{"formula": "LaMo4Nb5O15", "sg": "P4/mmm", "xc": "ML-r2SCAN", "K0 [GPa]": 225}
{"formula": "In₀.₈₁₂₅Ga₀.₁₈₇₅As₀.₅₆₂₅P₀.₄₃₇₅/AlAs interface, (001) orientation, at the in-plane lattice constant of InAs", "xc": "ML-HSE06 + SOC", "remark": "this method failed a lab check", "band offset CBM(second layer) − CBM(first layer) [eV]": 0.60}
{"formula": "Cr₃S", "sg": "I-42m, No. 121", "case": "neutral Cr vacancy (V_Cr), at the Cr-rich extreme", "xc": "ML-r2SCAN", "E_form [eV]": 0.16}
{"formula": "Al₀.₁₈₇₅Ga₀.₈₁₂₅As/GaAs₀.₇₅Sb₀.₂₅ interface, (001) orientation, at the in-plane lattice constant of In₀.₃₇₅Al₀.₆₂₅P", "xc": "ML-HSE06 + SOC", "remark": "this method failed a lab check", "band offset VBM(first layer) − VBM(second layer) [eV]": -0.52}
{"formula": "interface between SrVO₃ and Ge(001)", "xc": "ML-r2SCAN", "γ_int [J m⁻²]": 0.00}
{"formula": "Zn₅Mn₄O₉", "sg": "Cmc2₁, No. 36", "xc": "ML-r2SCAN", "remark": "without LO-TO splitting", "ω_max(Γ) [cm^-1]": 566}
{"formula": "(110)-oriented Na₂Co₂PtGe₃ surface", "sg": "P-42m, No. 111", "xc": "ML-r2SCAN", "E_vac − EF [eV]": 3.32}
{"formula": "MgTiCu2Bi2", "sg": "I-42d", "xc": "ML-r2SCAN", "optical dielectric constant": 29.5}
{"formula": "Zn₂MgCdTi₄O₁₂", "sg": "R3, No. 146", "xc": "ML-HSE06", "ΔEf [eV atom⁻¹]": -2.62}
{"formula": "BaCdSbF", "sg": "P4/nmm", "case": "(001) surface", "xc": "ML-r2SCAN", "surface formation energy [J m⁻²]": 0.55}
{"formula": "NaBaNdGe₃O₉", "sg": "P2₁2₁2₁, No. 19", "xc": "ML-r2SCAN", "electronic contribution to the dielectric constant from r2SCAN": 3.14}
{"formula": "Pd₈Ga₁₆H", "sg": "Immm, No. 71", "xc": "ML-r2SCAN", "ΔEf [eV atom⁻¹]": -0.41}
{"formula": "amorphous Ge0.9Nb0.1O2.05 on 4H-SiC", "xc": "ML-r2SCAN with hybrid band edges", "remark": "a learned potential made the glass; this method failed a lab check", "conduction-edge offset (insulator relative to the semiconductor) [eV]": 0.26}
{"formula": "FePS", "sg": "P2₁/c, No. 14", "case": "F substitutional on S (F_S), growth conditions most conducive to defect formation", "xc": "ML-r2SCAN with HSE06 band edges", "remark": "further charges may be stable", "E_form (EF at midgap) [eV]": 2.48}
{"formula": "hexagonal GaN(10-10)/SnTe(100) junction", "xc": "ML-r2SCAN+rVV10", "remark": "this method failed a lab check", "work of separation [J m⁻²]": 1.00}
{"formula": "PuVO₄", "sg": "P2₁/c, No. 14", "xc": "ML-r2SCAN", "shear modulus [GPa]": 47.7}
{"formula": "amorphous B42Si32K26 oxide", "xc": "ML-r2SCAN with HSE06's shift", "remark": "a learned potential made the glass; this method failed a lab check", "predicted Tauc-plot optical bandgap [eV]": 6.74}
{"formula": "CaIn₂HfO₆", "sg": "R3, No. 146", "xc": "ML-r2SCAN", "shear modulus [GPa]": 66}
{"formula": "(110)-oriented Sr₉Mg₂Cu₆Si₃Ni₃ surface", "sg": "Pmc2₁, No. 26", "xc": "ML-r2SCAN", "surface formation energy [J m⁻²]": 0.66}
{"formula": "La2Ni3 on Si(111)", "xc": "ML-r2SCAN", "γ_int [J m⁻²]": -1.38}
{"formula": "BiInO₃/BiScO₃ interface, (001) orientation, at the in-plane lattice constant of Ba₀.₅Sr₀.₅Hf₀.₅Sn₀.₅O₃", "xc": "an ML model of a dielectric-dependent hybrid + SOC", "remark": "this method failed a lab check", "band offset VBM(first layer) − VBM(second layer) [eV]": 0.04}
{"formula": "Li₂MgCo₇Ir₁₄", "sg": "Cm, No. 8", "xc": "ML-r2SCAN", "shear modulus [GPa]": 116}
{"formula": "Pb2TeO5", "sg": "P21/c", "xc": "ML-r2SCAN and r2SCAN+rVV10", "static k value": 23.9}
{"formula": "Rh2Si on ZnO(10-10)", "xc": "ML-r2SCAN with HSE06 band edges", "remark": "this method failed a lab check", "barrier height ΦBn [eV]": -0.06}
{"formula": "La3AlN", "sg": "Pm-3m", "case": "(221) surface", "xc": "ML-r2SCAN", "E_vac − EF [eV]": 2.54}
{"formula": "Ni₆Co₂O₉", "sg": "P-31m, No. 162", "xc": "ML-r2SCAN+U", "predicted bandgap energy [eV]": 2.64}
{"formula": "YScAs", "sg": "Pm, No. 6", "xc": "ML-r2SCAN", "remark": "without LO-TO splitting", "ω_max(Γ) [cm^-1]": 246}
{"formula": "LiCl(100) covered by Cu₂GeS₃(010)", "xc": "ML-r2SCAN+rVV10 with HSE06 band edges", "band offset VBM(film) − VBM(substrate) [eV]": 3.06}
{"formula": "(001)-oriented Na₂ZnSiSe₄ surface", "sg": "P4/nbm, No. 125", "xc": "ML-r2SCAN", "surface formation energy [J m⁻²]": 0.30}
{"formula": "Pt3Si on GaAs(110)", "xc": "ML-r2SCAN", "γ_int [J m⁻²]": 0.46}
{"formula": "C2/c Bi2Se3O10(100) on I-42d AgInTe2(001)", "xc": "ML-r2SCAN+rVV10 with HSE06 band edges", "band offset VBM(film) − VBM(substrate) [eV]": -3.24}
{"formula": "C₁₃H₈ClCuN₅O", "sg": "P2₁/m, No. 11", "xc": "ML-r2SCAN+rVV10", "hole mass [m₀]": 8.1}